The following values are all machine-learning estimates of the named functional's results, rather than calculations or measurements. Some random noise has been added.

[ML-r2SCAN] The relaxed work of separation for an overlayer of Zn(0001) on B-terminated W2B(001) with 13.0 fluorine atoms per square nanometre at the buried interface (remark: not checked against measurements) is about 0.1 J m-2.
The short answer is that the ML-r2SCAN+rVV10 interfacial work of separation for C-terminated Ti3AlC(111) coated with Ta(110), with 2/3 ML of zirconium at the boundary (remark: this method has passed no lab check, and failed one on pairs that react) is 3.78 J m-2.
Applied to Ir(001) in contact with corundum-type Al2O3(0001) across an interface containing nitrogen at an areal density of 5.1 nm^-2 (remark: this method failed a lab check: a work of adhesion's change between two substrates), ML-r2SCAN+rVV10 gives the relaxed separation energy per unit area as 1.2 J m-2.
The ML-r2SCAN+rVV10 result for the relaxed work of adhesion of a film of CuAu(101) on NaF(001) with 9.6e14 atoms/cm² of hydrogen at the interface (remark: this method failed a lab check: a work of adhesion's change between two substrates) is about 0.3 J m-2.
Checked the ML-r2SCAN+rVV10 relaxed work of adhesion for the Os(0001)/NiGe(111) interface with chlorine at 3.3 atoms per nm² (remark: this method has passed no lab check, and failed one on pairs that react) and got 1.1 J m-2.
For the Au(111)/Ta-terminated Ta2N(0001) interface with oxygen at a coverage of 0.92 ML (remark: not checked against measurements), ML-r2SCAN gives the relaxed work of separation (impurity left on the energetically preferred surface) as about 0.1 J m-2.
We consider the Mo(110)/NbB(111) junction incorporating fluorine at 0.87 monolayer coverage (remark: this method has passed no lab check, and failed one on pairs that react), for which the ML-r2SCAN+rVV10 relaxed work of separation (cost per unit area of detaching the film, with the impurity on the more favourable face) is 1.24 J m-2.
ML-r2SCAN puts the interfacial work of separation for the W(110)/MoN(10-11) junction incorporating carbon at a coverage of 0.17 ML (remark: not checked against measurements) at about 3.75 J m-2.
ML-r2SCAN+rVV10 puts the film-substrate work of separation (including relaxation, with the impurity remaining on the surface where it is more stable) for the Ru(0001)/C54-type TiSi2(010) interface with nitrogen at a dose of 8.6e14 cm^-2 (remark: this method has passed no lab check, and failed one on pairs that react) at about 3.66 J m-2.
The ML-r2SCAN+rVV10 prediction for the relaxed separation work of Os(0001) on PdCoO2(01-12) with chlorine at a coverage of 0.42 ML between them (remark: this method has passed no lab check, and failed one on pairs that react) is 0.7 J m-2.
